# Neural-network predictions for materials that may not exist (not first-principles results)

ML-r2SCAN meta-GGA predicts that Mn(BF4)2 in C2/m (at 300 K) has an isotopically pure lattice thermal conductivity of 1.26 W m-1 K-1.

ML-r2SCAN+rVV10 gives a-AlBaBON (31.2 at.% Al, 10.7 at.% Ba, 2.7 at.% B, 43.2 at.% O and 12.2 at.% N) (remark: a learned potential made the glass) a per-atom formation energy of -2.75 eV/atom.

ML-r2SCAN+rVV10 gives orthorhombic Tl₂US₄ in No. 55 a CBM effective mass of 5.5 m₀.

ML-r2SCAN meta-GGA predicts that a monoclinic SrBNb₂O₃N₃(010) slab in No. 6 has an E_vac − E_VBM of 5.08 eV.

ML-r2SCAN+rVV10 predicts that amorphous tantalum zinc oxide (Zn/(Ta+Zn) = 0.3) (remark: a learned potential made the glass) has a per-atom formation energy of -2.75 eV/atom.

ML-r2SCAN meta-GGA gives hexagonal RhLaO₃ in No. 185 a high-frequency dielectric constant of 6.48.

ML-r2SCAN and HSE06 predicts that orthorhombic RhSbO₄ in No. 74 has an εs of 8.4.

ML-r2SCAN+rVV10 predicts that amorphous aluminum silicon titanium oxide (Si/(Al+Si+Ti) = 0.18, Ti/(Al+Si+Ti) = 0.15) (remark: a learned potential made the glass) has a Young's modulus of 132 GPa.

ML-r2SCAN meta-GGA gives tetragonal ZrV₂Ga₂ in No. 127 a Drude plasma energy ħΩ_p of 2.25 eV.

ML-r2SCAN+rVV10 predicts that monoclinic CoRhTe₄ in No. 10 has a predicted electronic band gap of 0.00 eV.

an ML model of a dielectric-dependent hybrid + spin-orbit coupling predicts that the Ba₀.₅Sr₀.₅Zr₀.₅Sn₀.₅O₃/Ba₀.₅Pb₀.₅Zr₀.₅Hf₀.₅O₃ heterojunction, (001) orientation, at the in-plane lattice constant of Ba₀.₅Pb₀.₅Zr₀.₅Ti₀.₅O₃ (remark: this method failed a lab check) has a valence band offset Ev(Ba₀.₅Sr₀.₅Zr₀.₅Sn₀.₅O₃) − Ev(Ba₀.₅Pb₀.₅Zr₀.₅Hf₀.₅O₃) of -1.02 eV.

ML-r2SCAN+U and HSE06 gives cubic MgIn₂O₄ in No. 227 an εs of 8.8.

ML-r2SCAN+rVV10 gives TiAlN₂(110) [rock salt (100)] on top of Pt(111) (remark: this method failed a lab check) a work per unit area to separate the interface into two free surfaces of 3.21 J/m^2.

ML-r2SCAN with HSE06 band edges gives Sb on the Mg site (Sb_Mg) in monoclinic Li₃Mg₂SbO₆ in No. 12 (growth conditions most conducive to defect formation) (remark: further charges may be stable) a defect formation energy at mid-gap of 1.09 eV.

ML-r2SCAN meta-GGA predicts that a tetragonal Rb₄Si₅O₁₂(100) slab in No. 81 has a γ_surf of 0.83 J/m^2.

ML-r2SCAN+rVV10 with HSE06 band edges gives Mo₃B₂(110) on top of NaTmS₂(101̄4) (remark: this method failed a lab check; 4f levels left out) a φBn of 0.66 eV.

ML-HSE06 hybrid DFT gives SrMg(SO4)2 in P-1 a predicted electronic band gap of 7.85 eV.

ML-DFT-LDA gives a hexagonal Zr₂InS(202̄1) slab in No. 194 a γ_surf of 1.39 J/m^2.

ML-r2SCAN+rVV10 predicts that BaSnO₃(110) on top of AlGaAs₂(100) [zincblende (110)] (remark: this method failed a lab check) has a work per unit area to separate the interface into two free surfaces of 1.96 J/m^2.

ML-r2SCAN+rVV10 with HSE06 band edges gives a native Sc interstitial (Scᵢ) in monoclinic ScPO₃S in No. 9 (remark: further charges may be stable) a (+1/0) level relative to the valence band maximum of 3.71 eV.

ML-r2SCAN+U gives a neutral vacancy on the O sublattice (v_O) in monoclinic LiVWO₆ in No. 8 (in the oxygen-rich limit) an energy of formation of 2.81 eV.

ML-r2SCAN meta-GGA gives W₅Si₃ deposited on GaN(0001) an interfacial energy of 1.95 J/m^2.

ML-HSE06 hybrid DFT predicts that As at the Cu position (As_Cu) in tetragonal CuRhSnS₄ in No. 91 (remark: further charges may be stable) has a (+1/0) level relative to the valence band maximum of 1.17 eV.

ML-r2SCAN+U gives trigonal RbBaBiF₆ in No. 143 (T = 300 K) an isotopically pure lattice thermal conductivity of 1.00 W m-1 K-1.

ML-HSE06 hybrid DFT gives monoclinic RbSe₆ in No. 15 a predicted electronic band gap of 0.88 eV.

ML-r2SCAN meta-GGA predicts that a hexagonal LaPt₂Zn₂(303̄1) slab in No. 189 has a γ_surf of 1.16 J/m^2.

ML-r2SCAN meta-GGA predicts that LaNi₃ deposited on AlGaAs₂(110) has an interfacial energy of -0.80 J/m^2.

ML-r2SCAN meta-GGA predicts that tetragonal Er₂Zn₃SiRh₂O₁₁ in No. 123 (T = 300 K) has an isotopically pure lattice thermal conductivity of 5.6 W m-1 K-1.

ML-r2SCAN with HSE06 band edges gives Mn at the Ca position (Mn_Ca) in takedaite (Ca₃(BO₃)₂) (growth conditions most conducive to defect formation) (remark: further charges may be stable) a defect formation energy at mid-gap of 0.61 eV.

ML-r2SCAN meta-GGA gives SiO₂/HfO₂ (amorphous, oxide dipole layer with Pb/Ti = 75/25) (remark: a learned potential made the glass; this method failed a lab check; the HfO2 is largely crystalline) a ΔVt of -0.736 V.

ML-r2SCAN+rVV10 with HSE06 band edges predicts that monolayer SnO on a TiSe₂ electrode (remark: this method failed a lab check) has a φBn of 3.02 eV.

ML-r2SCAN meta-GGA predicts that Ba and Hf on each other's sites in rhombohedral Hf₃Ni₈Ba in No. 160 (charge: 0) has a close anti-site pair energy of 1.90 eV.